Crystal & Symmetry & Functional & Remark & Estimated band gap [eV] \\
\hline
Sr2ZnO3Hf & Cmcm & ML-DFT-HSE06 & - & 0.00 \\
Ni9Ti9Sc2Te9N9 & P-1 & ML-DFT-HSE06 & - & 0.00 \\
Tb2Te4O11 & C2/c & ML-DFT-HSE06 & 4f levels left out & 4.63 \\
In5KCl6 & C2/m & ML-DFT-HSE06 & - & 2.15 \\
Sc2Sr3O6 & I4/mmm & ML-DD-r2SCANH with spin-orbit coupling & - & 5.04 \\
RuCu2Cd3Br9Cl3 & R-3 & ML-DFT-HSE06 & - & 1.92 \\
TcSrH9 & P63/mmc & ML-DFT-HSE06 & - & 4.44 \\
SnCdNa2O4 & P2/m & ML-GW (G₀W₀@r2SCAN) & - & 3.48 \\
Ti15PbSr8Ba8O48 & Imm2 & ML-DFT-HSE06 & - & 3.33 \\
CaCoO5As & P21 & ML-DFT-HSE06 & - & 2.81 \\
In3Al2Np7Ba28N40 & P1 & ML-G0W0 with spin-orbit coupling & - & 1.36 \\
Rb2LiWBr6 & P-3m1 & ML-DFT-HSE06 & - & 2.86 \\
AlNiCsF6 & Imma & ML-DFT-HSE06 & - & 6.24 \\
SnPd6Hf & P4/mmm & ML-DFT-HSE06 & - & 0.00 \\
Ga4GeS4 & Pa-3 & ML-HSEsol & - & 2.90 \\
Mg4CaTe5 & P63/mmc & ML-DD-RSH-CAM with spin-orbit coupling & - & 2.09 \\
C26H26ClP3O3 & P1 & ML-DFT-HSE06 & - & 4.61 \\
Li3Nd3W2O12 & Ia-3d & ML-DFT-HSE06 & 4f levels left out & 4.74 \\
ZnSr2TeO6 & Fm-3m & ML-DD-RSH-CAM with spin-orbit coupling & - & 4.64 \\
YAg2CuF8 & P-1 & ML-DFT-HSE06 & - & 0.23 \\
Al2Ag2O3Se & R-3 & ML-GW (G₀W₀@r2SCAN) & - & 2.57 \\
KBC2O6 & C2 & an ML model of an optimally tuned hybrid & - & 10.25 \\
TiAgO2 & C2/m & ML-DFT-HSE06 & - & 0.03 \\
LiN3O9 & Cc & ML-DFT-HSE06 & - & 3.88 \\